Surrogate-model predictions for known or invented materials:

With ML-r²SCAN+U, we obtain for orthorhombic nickel(II) chromite (Ima2, orthorhombic) (at 300 K) a lattice thermal conductivity without isotope scattering of 16.3 W/m·K.